Machine-learning estimates, not calculations

[ML-r2SCAN+rVV10] Ni3Sn4(100) grown on Hf2Ge(101): ideal work of separation = 3.27 J/m^2
[ML-r2SCAN+rVV10] ferroelectric orthorhombic ZrO2(100) grown on K3OI(100): ideal work of separation = 2.03 J/m^2
[ML-r2SCAN+rVV10] PtSi(100) grown on Te(10-10) (remark: this method failed a lab check: work of separation): ideal work of separation = 1.54 J/m^2
[ML-r2SCAN+rVV10] NdCd(111) grown on MnPt(101): ideal work of separation = 2.9 J/m^2
[ML-r2SCAN+rVV10] Nb4O5(201) grown on Sn(100): ideal work of separation = 1.32 J/m^2
[ML-r2SCAN+rVV10] CaZn2As2(0001) grown on GaAs(111)A: ideal work of separation = 1.06 J/m^2
[ML-r2SCAN+rVV10] C2/c NdB3O6(10-1) on P213 ZrOS(100): ideal work of separation = 1.43 J/m^2
[ML-r2SCAN+rVV10] ZrH2(101) grown on Sr2TiO4(001) (remark: this method failed a lab check: work of separation): ideal work of separation = 0.94 J/m^2